Source of all values: a machine-learned model estimating the named method's output, not calculations or measurements. Some random noise has been added.

The value we adopt for the ML-predicted r2SCAN+rVV10 relaxed separation work (lower of the values for leaving the impurity on the film or on the substrate) of CuZn(110) on Fe2P-type Pd2Si(10-11) with Cl at an areal density of 11.7 nm^-2 between them (remark: this method has passed no lab check, and failed one on pairs that react) is about 0.7 J/m².
The ML-predicted r2SCAN result for the separation energy per unit area (after relaxation, impurity kept on the side that minimizes the energy) of an interface holding P at 5.6 atoms per nm² between Cu(001) and ζ-Fe2N-type V2C(111) (remark: not checked against measurements) is 1.90 J/m².
With exchange and correlation described by ML-predicted r2SCAN+rVV10, the relaxed work of separation for Ba(110) on rock salt-type TiC(110) with 5.7 H atoms per square nanometre between them (remark: this method has passed no lab check, and failed one on pairs that react) is 2.00 J/m2.
The ML-predicted r2SCAN result for the work of adhesion (energy per area to part the interface into relaxed surfaces, leaving the impurity where the energy is lower) of Sn(100)/Ta-ended aluminium diboride-type TaB2(0001) with 13.1 atoms/nm² of C between film and substrate (remark: not checked against measurements) is about 0.75 J/m2.
ML-predicted r2SCAN+rVV10 predicts the relaxed separation energy per unit area for the NiAl(110)/N-ended TaN(10-12) (tungsten carbide structure) boundary decorated with 7.3 atoms/nm² of Cl (remark: this method has passed no lab check, and failed one on pairs that react) to be 0.49 J/m².
With exchange and correlation described by ML-predicted r2SCAN+rVV10, the relaxed work of separation (cost per unit area of detaching the film, with the impurity on the more favourable face) for the Ni(001)/TiO2(110) (rutile structure) interface after the addition of Cl impurities at 6.5e14 cm⁻² (remark: this method failed a lab check: a work of adhesion's change between two substrates) is 0.3 J/m².
With exchange and correlation described by ML-predicted r2SCAN+rVV10, the work of separation (relaxed, with the impurity staying on whichever surface gives the lower energy) for Cr(110) on N-ended TaN(11-21) (ε-TaN structure) with N at an areal density of 12.9 nm^-2 where the two meet (remark: this method has passed no lab check, and failed one on pairs that react) is 1.6 J/m2.
The ML-predicted r2SCAN functional places the relaxed work of separation for Ir(001) on Fe2P-type Pd2Si(0001) with 3.7 C atoms per square nanometre trapped beneath the film (remark: not checked against measurements) at about 2.6 J/m2.
System: V2C(111) (ζ-Fe2N structure) coated with Cu(001), with 5.6e14 atoms/cm² of P at the boundary (remark: this method has passed no lab check, and failed one on pairs that react); functional: ML-predicted r2SCAN+rVV10; relaxed work of separation (cost per unit area of detaching the film, with the impurity on the more favourable face): about 2.4 J/m2.
The entry for Ag(111) on Ti-ended Ti5Si3(0001) (Mn5Si3 structure) with 6.3 F atoms per square nanometre trapped beneath the film (remark: this method has passed no lab check, and failed one on pairs that react) records the ML-predicted r2SCAN+rVV10 interfacial work of separation (both surfaces relaxed, impurity retained by the one that binds it more strongly) as 1.3 J/m2.
Q: What is the ML-predicted r2SCAN relaxed interfacial work of separation for rock salt-type VN(001) covered first with Cr at a coverage of 1.12 ML and then with Sn(100) (remark: not checked against measurements)? A: about 3.1 J/m².
